Estimated by a model fitted to DFT

When Ge on Ga's site next to a vacancy of As in zinc-blende GaAs in F-43m is calculated with ML-predicted HSE06, the binding energy (positive if they attract) (Fermi level at the valence band's top) is 0.09 eV.